Output of a DFT surrogate for materials that may not exist

Crystal	Symmetry	Theory	Remark	Excess of the least direct gap over the band gap by DD-r2SCANH [eV]
Sr2Ca3Ge2N6	C2/m	ML-DD-r2SCANH with spin-orbit coupling	-	0.029
Al2As4BeSi	I-4, tetragonal	ML-DD-r2SCANH with spin-orbit coupling	-	0.026
AsH3O	I4_1/a, tetragonal	ML-DD-r2SCANH	-	0.056
Ga6SnTe10	C2, monoclinic	ML-DD-r2SCANH with spin-orbit coupling	-	0.161
Bi5In5Mg6P4S27	Cmc2_1, orthorhombic	ML-DD-r2SCANH with spin-orbit coupling	-	0.046
Al8K3Li4RbS16	R-3m, rhombohedral	ML-DD-r2SCANH with spin-orbit coupling	-	0.000
Mg2TeS	P-4m2	ML-DD-r2SCANH with spin-orbit coupling	-	0.000
Ba4O4S3	Amm2	ML-DD-r2SCANH	-	0.020
Ca2Hg3Te5	Pccm, orthorhombic	ML-DD-r2SCANH with spin-orbit coupling	-	0.019
Ba3O6Po	P2_1/c, monoclinic	ML-DD-r2SCANH	-	0.233
Ba2SeTe	Fm-3m, cubic	ML-DD-r2SCANH with spin-orbit coupling	-	0.183
B4K9Rb3Te12	P2_1/c, monoclinic	ML-DD-r2SCANH with spin-orbit coupling	-	0.031
AgNaSc2Te4	P-3m1, trigonal	ML-DD-r2SCANH with spin-orbit coupling	-	0.585
Dy2O2(SO4)	C2/c	ML-DD-r2SCANH with spin-orbit coupling	4f levels left out	0.067
As2BaGeS8	P-3, trigonal	ML-DD-r2SCANH with spin-orbit coupling	-	0.122